Output of a DFT surrogate for possibly hypothetical materials (not first-principles results).

With ML-r2SCAN, we obtain for Cr2VRh (P4/mmm, tetragonal) an elastic constant C11 of 253 GPa.
With ML-r2SCAN shifted to the HSE06 gap, we obtain for AlSnNbO6 (Ibam, orthorhombic) a real part of the complex refractive index at 589 nm of 2.09.
Calculations on Y2ScAlO6 (P21/c) with ML-r2SCAN shifted to the HSE06 gap yield a long-wavelength Δn of 0.033.
With ML-r2SCAN, we obtain for Cr2Ni5As3 (Cmc21, orthorhombic) an electronic density of states at the Fermi level N(EF) of 0.486 per eV per atom.
With ML-r2SCAN+U, we obtain for SrNi(WO4)2 (R-3, rhombohedral) a largest phonon DOS gap of 327 cm^-1.
With ML-r2SCAN, we obtain for GdOs3B2 (P6/mmm) an absolute value of the spin polarization at EF of 15.7 %.
Calculations on Cs2LiCoH6 (P-3m1, trigonal) with ML-r2SCAN + spin-orbit coupling yield a r2SCAN+SOC band gap of 2.49 eV.
Calculations on Cs2PtI4F2 (I4/mmm, tetragonal) with ML-r2SCAN+rVV10 yield a cell volume per atom of 34.4 Å³/atom.
Calculations on PtTe3Ga3Ge2 (P-62m) with ML-r2SCAN yield a resistivity–mean free path product along the best axis of 24.7 ×10⁻¹⁶ Ω m².
Calculations on amorphous Ba0.54Zr0.42Te0.04O1.46 with ML-r2SCAN with HSE06's shift (remark: a learned potential made the glass; this method failed a lab check) yield a RI at 633 nm of 1.949.
Calculations on KNi16Zn12HgSe4 (P4/mmm, tetragonal) with ML-r2SCAN yield an absolute value of the spin polarization at EF of 3.3 %.
With ML-r2SCAN+rVV10, we obtain for NaIBr (P-1) an estimated lowest direct bandgap of 1.81 eV.
Calculations on amorphous Sb15Si18Te67 with ML-r2SCAN+rVV10 (remark: a learned potential made the glass) yield a bond length averaged over all bonds of 2.690 Å.
With ML-r2SCAN, we obtain for AuIn2Sn (P21/m, monoclinic) an interband part of Im ε(ω) at a photon energy of 1 eV of 65.
Calculations on the (0 1 0) CuGaTeS surface (Cc, monoclinic) with ML-r2SCAN yield an estimated forbidden gap width at the crystal surface of 0.90 eV.
Calculations on Ba3B2O5F2 (I4/mmm, tetragonal) with ML-r2SCAN yield an ionic permittivity of 8.4.
With ML-r2SCAN, we obtain for Ca2AsVO7 (Cm, monoclinic) an effective longitudinal optical phonon frequency of 63.5 meV.
Calculations on Y2ZnS4 (Pnma, orthorhombic) with ML-r2SCAN yield an electronic polarizability of 23.5 Å³ per formula unit.
With ML-r2SCAN+rVV10, we obtain for Cs2Cu7Sb2 (P321, trigonal) an interband part of Im ε(ω) at a photon energy of 2 eV of 11.2.
Calculations on Ag3Zn2NbO6 (P3112) with ML-HSE06 yield a refr. index of 2.27.
With ML-HSE06, we obtain for Ba2Li2Te3 (C2/m, monoclinic) a birefringence of 0.046.
Calculations on Hg2MnTe3 (Imm2, orthorhombic) with ML-r2SCANh yield a magnetization M of 0.000 μB/atom.
Calculations on BaCr2Bi4Pt2O9 (I-4m2, tetragonal) with ML-r2SCAN+rVV10 yield an elastic constant C66 of 65.2 GPa.
With ML-r2SCAN + spin-orbit coupling, we obtain for NaH4Cl (Pmmn) a r2SCAN+SOC band gap of 6.08 eV.
Calculations on CaHf2NiO6 (F-43m) with ML-r2SCAN+U yield a phonon band center of 333 cm^-1.
Calculations on La3RuZn (Fmmm, orthorhombic) with ML-r2SCAN yield a resistivity–mean free path product along the best axis of 17.0 ×10⁻¹⁶ Ω m².
Calculations on a neutral Sc vacancy defect in Sc3Ni2Pt2Ge4 (Immm, orthorhombic) (Sc-rich) with ML-r2SCAN yield a formation energy of the unrelaxed defect of 3.75 eV.
With ML-r2SCAN+rVV10, we obtain for AgMgGaSe3 (Cc, monoclinic) an E_coh of 3.49 eV atom⁻¹.
Calculations on Ba2CaIn2P4 (C2/m) with ML-r2SCAN+rVV10 yield a vibrational Helmholtz free energy at 600 K of -170 meV per atom.
Calculations on Sc6Ti4Pt2O21 (Cmce) with ML-r2SCAN+U yield an elastic constant C11 of 357 GPa.
Calculations on Zr6TiAl2 (P-62m) with ML-r2SCAN yield a maximum plasma energy ħω_p of 3.26 eV.
Calculations on Sc5SnSe5 (C2/m, monoclinic) with ML-r2SCAN yield a magnetization M of 0.000 μB/atom.